compound	symmetry	functional	remark	predicted VBM–CBM gap [eV]
In2CTe	I-42d	ML-G0W0 with spin-orbit coupling	-	0.79
IrPd2S4	P-1	ML-HSE06	-	0.25
Ca2SiTc3O8	R3m	ML-HSE06	-	0.88
Rb3SbTe4	I-43m	ML-HSE06	-	1.25
Li3MgVH6Pb2Cl6	C2/m	ML-HSE06	-	2.44
Ru2Rb3K3O6F6	R3	ML-HSE06	-	2.70
LaLi2IO6	R-3	ML-HSE06	-	4.94
Y2Ti12HfOsO24	R-3	ML-HSE06	-	1.46
C16H21N3	Cc	ML-HSE06	-	4.04
WZn3N4	P6_3mc	ML-HSE06	-	3.83
MgHfF6	Fm-3m	ML-DD-r2SCANH with spin-orbit coupling	-	11.26
Zn3Sr2BaTe2O12	I4_1/acd	ML-HSE06	-	3.55
CuInPSe	R3m	ML-HSE06	-	0.00
praseodymium orthoborate	C2/c	ML-HSE06	4f levels left out	6.71
AlCOCl4	P2_1	ML-HSE06+D3	-	5.13
Sn3Ac4O12	R-3	ML-HSE06	-	4.21